Estimated by a model fitted to DFT

| formula | theory | work of separation [J/m^2] |
|---|---|---|
| orthorhombic Mo₂C(101) on cubic TmAu(100) | ML-estimated r2SCAN+rVV10 | 3.68 |
| R-3m Bi2Te3(0001) on R-3m Al4C3(0001) | ML-estimated r2SCAN+rVV10 | 0.37 |